A fitted model's guesses for materials that may not exist (not calculations).

formula  symmetry  method  formation energy [eV per atom]
PaOBr2Cl  C2  ML-r2SCAN+rVV10  -2.36
Hf2Zn9Cu3Re2  C2/m  ML-DFT-r2SCAN  -0.11
AlIn3Ga3As7  C2/m  ML-DFT-r2SCAN  -0.40
Pt2La2Ge  Immm  ML-DFT-r2SCAN  -1.14
SnHf4O10  P42/mnm  ML-r2SCAN+rVV10  -3.45
Na2Pb3HfS6  C2/m  ML-r2SCAN+rVV10  -1.18
Pt6W2Al  Immm  ML-DFT-r2SCAN  -0.45
In9Ta8Sr3Ge3  P212121  ML-DFT-r2SCAN  -0.24
Au5Re7  C2/m  ML-OFR2  0.14
LaBS3  P21/m  ML-DFT-r2SCAN  -1.48
Zn3TeS2  Fdd2  ML-r2SCAN+rVV10  -0.79
Bi2SnZn3Rb4S10  Cmcm  ML-DFT-r2SCAN  -0.95